Machine-learning estimates for materials that may not exist (not simulated directly).

ML-r2SCAN run on tetragonal Bi3Pd6Rh4Te2Y25 in I4/mcm, no. 140 finished: absorption of a small sphere in water (400 to 700 nm) = 19.3 μm²/μm³
ML-r2SCAN run on monoclinic Ag3Al9Eu3Ir6Ru2Sr in Pm, no. 6 finished: absorption of a small sphere in water (400 to 700 nm) = 18.0 μm²/μm³